This document contains no calculations or measurements, only machine-learned estimates of what each named method would give. Some random noise has been added.

The segregation energy per atom (most stable interface position minus a position inside the semiconductor) that ML-r2SCAN assigns to the Ge_Si substitutional defect at the Sc3Si5/Si(001) interface (remark: an idealized interface) is -0.5 eV.
Based on ML-r2SCAN+rVV10, the work of adhesion (energy per area to part the interface into relaxed surfaces, leaving the impurity where the energy is lower) for the interface between Cu(111) and Zr-ended ZrB2(0001) (aluminium diboride structure) containing a sheet density of 8.2e14 F atoms per cm² (remark: this method has passed no lab check, and failed one on pairs that react) is estimated at about 0.80 J/m2.
This section concerns In substituting for Ge at the junction of YIn3 (relaxed from COD 1539399) and Ge(111) (remark: an idealized interface), whose dopant segregation energy (positive if the dopant prefers the semiconductor interior to every interface site) in ML-r2SCAN is about -1.1 eV.
Checked the ML-HSE06 interstitial binding energy (relative to the existing neutral cluster and a distant neutral interstitial, positive if bound) for B at an interstitial site bound to the BeV cluster in silicon and got 6.1 eV.
Property: neutral-state binding energy; system: Na at a site normally held by Zn and substitutional Mn on the Zn site in adjacent positions in the ZnS lattice; ML-HSE06 value: 3.6 eV.
Our ML-r2SCAN estimate of the work of separation (relaxed, with the impurity staying on whichever surface gives the lower energy) for the Sb(0001)-on-W2C(111) (ζ-Fe2N structure) interface carrying Ti at an areal density of 10.9 nm^-2 (remark: not checked against measurements) is about 2.8 J/m2.
The ML-HSE06 result for the trap binding energy (last interstitial only, all species neutral, positive if trapped) of an extra N atom between lattice sites attached to the dopant-decorated vacancy Te3V in Si (Fd-3m) is 1.55 eV.
The value we adopt for the ML-r2SCAN dopant segregation energy (best interface site relative to the semiconductor interior, negative if the interface is preferred) of the P_Ge substitutional defect at an interface site in the amorphous La2O3/Ge(001) stack (remark: an idealized interface; a learned potential made the glass) is -2.0 eV.
For the Ga-on-Si substitution at the interface that SiGe(001) forms with ZrSi2 (C49) (remark: an idealized interface), the ML-r2SCAN segregation energy (final minus initial energy as the dopant leaves the semiconductor interior for the best interface site) is -0.65 eV.
For the 1NN complex of Sn substituting for W with one Nb atom in place of a host W atom in WS2 (P63/mmc) (remark: all defects neutral), the pairwise binding energy at the ML-HSE06 level of theory is about 0.4 eV.
The entry for Li on Si(001) with Te occupying one Si site at the interface (remark: an idealized interface) records the ML-r2SCAN segregation energy (negative when the best interface site is more stable than a site inside the semiconductor) as -4.7 eV.
For Pd(001) bonded to lithiophosphate-type Li3PO4(010) with 1.1e15 atoms/cm² of F in between (remark: not checked against measurements), the ML-r2SCAN relaxed separation work is 0.5 J/m2.
The ML-HSE06 result for the neutral complex binding energy of a defect pair in monolayer MoSe2 with one Zn atom adsorbed on the sheet next to the Bi_Mo substitutional defect is about 2.75 eV.
For the nearest-neighbour pair of substitutional Ga on the N site and Ag at an interstitial site in Si2N2O, ML-HSE06 gives the binding energy (energy released when two neutral defects form a neutral pair) as 3.93 eV.
